Rough figures, taken from calculations and perturbed at random

BN [F-43m], C_N substitution beside a Be_B substitution / approximate HSE06 / transition level above valence band (-1/-2) 3.12 eV
alpha-quartz SiO2 [P3221], Ga on Si's site next to Ga on Si's site / approximate HSE06 / binding energy of the complex formed via Ga_Si(-1) + Ga_Si(-1) → Ga_Si–Ga_Si(-2) -0.91 eV
monoclinic HfO2, Ti_Hf-O_i complex / approximate HSE06 / pair binding energy at total charge 0 0.55 eV
monoclinic Ga2O3, Mg on Ga's site next to S on O's site / approximate HSE06 / equilibrium binding energy at the conduction band's bottom 0.22 eV
GeO2 [P3121], -1 state of Br(i), α-quartz / approximate r2SCAN / hopping barrier for long-range diffusion (along [0 0 1]) 0.25 eV
MgO [Fm-3m], nearest-neighbor pair of Ti on the Mg site and a N_O substitution / approximate HSE06 / binding energy associated with N_O(-1) + Ti_Mg(+1) → N_O–Ti_Mg(0) 1.04 eV
Si-I, nearest-neighbour configuration of the C-on-Si substitution and an extra F atom between lattice sites / approximate HSE06 / binding energy (positive if they attract) (Fermi level at the conduction band's bottom) 0.7 eV
InGaZnO4 [P2/m], N on the O sublattice next to the O monovacancy, an ordered alloy / approximate HSE06 (remark: the host may rearrange around N_O–v_O(+4); N_O–v_O(+4) may not be converged) / CBM-referenced depth of ε(+4/+2) 2.4 eV
zinc-blende SiGe, complex of B at a site normally held by Si and a vacancy on the Si sublattice at nearest-neighbour separation, an ordered alloy / approximate HSE06 (remark: B_Si–v_Si can rearrange into a lower defect) / distance of the 0/-1 level below the conduction band 0.68 eV
bixbyite In2O3, F interstitial, q = -1 / approximate r2SCAN / hopping barrier for long-range diffusion (in all three dimensions) 1.2 eV
corundum (Al2O3), H interstitial with one Ga atom in place of a host Al atom as its nearest neighbour / approximate HSE06 (remark: some electrons of Ga_Al–H_i(-2) may be the host's own) / E_C − ε(-1/-2) 0.3 eV
hexagonal La2O3, complex of a Sr_La substitution and an oxygen vacancy / approximate HSE06 / +1/0 level relative to the VBM 4.14 eV